Estimates, from a fitted model

Columns: ML-estimated formation enthalpy [eV atom⁻¹]; ML-estimated Young's modulus [GPa]; ML-estimated Debye θ [K]; ML-estimated thermal conductivity [W/(m K)]; ML-estimated volume per atom [Å³/atom]
TeZnO₄, -1.4, 190, 474, 10.7, 11.24
Fe(AsO₃)₂, -1.5, 190, 543, 8.4, 10.10
CaDy₂, -0.02, 36, 169, 16.9, 35.8
Pt₂Fe, -0.22, 230, 290, 56, 14.27
Ce₃Rh₂I₂, -1.2, 44, 147, 0.88, 29.1
Mg₃In₁₁AgTe₈S₁₂, -0.73, 41, 195, 0.95, 28.1
ZrN₀.₆₃₇P₀.₂₇₃, -1.7, 290, 508, 16.8, 13.97
K₃Ba₄Ge₂N₅, -0.58, 46, 218, 1.41, 23.5